# Learned estimates of DFT results for real and hypothetical materials (not first-principles results)

| Formula | Symmetry | Theory | G [GPa] |
|---|---|---|---|
| CuSi2 | Fm-3m | ML-DFT (PBEsol) | 26.5 |
| CaV6Ge6PbO24 | Pm | ML-r2SCAN meta-GGA | 59 |
| Nb4V2Co3O18 | P-3 | ML-r²SCAN+rVV10 | 59 |
| Mg5TeSe4 | P4 | ML-r²SCAN+rVV10 | 26.2 |
| ErCu4Al8 | I4/mmm | ML-r2SCAN meta-GGA | 74 |
| NaCo8Al6Sb2 | P4/mmm | ML-r2SCAN meta-GGA | 52 |
| Cu10Sb4As2Rh5 | P4mm | ML-r²SCAN+rVV10 | 40.7 |
| Ta5Fe2Mo2 | P-6m2 | ML-r2SCAN meta-GGA | 78 |
| CaV6SiRhN5 | P2/m | ML-DFT (PBEsol) | 114 |
| Cd2GeTeSe3 | R3m | ML-r²SCAN+rVV10 | 12.8 |
| CuCrUTe4 | P3m1 | ML-r2SCAN meta-GGA | 19.6 |
| Sr7Cu8ZnO16 | Cm | ML-r²SCAN+U | 55 |
| Ca4PtAu3 | I4/mmm | ML-r2SCAN meta-GGA | 25.5 |
| Fe9GeSi2 | Pmmn | ML-r2SCAN meta-GGA | 69 |
| Co2Mo3Ir9Rh4 | C2/c | ML-r2SCAN meta-GGA | 173 |
| CuAl3O6 | Pna2_1 | ML-r2SCAN meta-GGA | 116 |
| Nb3V(PO4)6 | P1 | ML-r²SCAN+U | 42.2 |
| SrSnMoO6 | P-31c | ML-r2SCAN meta-GGA | 41.0 |
| CsTi15In24Sb6 | P-31m | ML-r²SCAN+rVV10 | 27.3 |
| YNiCuSn2 | I-4m2 | ML-r2SCAN meta-GGA | 30.0 |
| NiGa10O16 | R3m | ML-r2SCAN meta-GGA | 84 |
| Gd7Ti8O26 | P1 | ML-r²SCAN+U | 75 |
| Ba6ScGa(BO3)6 | R-3 | ML-r2SCAN meta-GGA | 44.6 |
| Sr2Si3Ni7Ge4 | R-3m | ML-r2SCAN meta-GGA | 46.6 |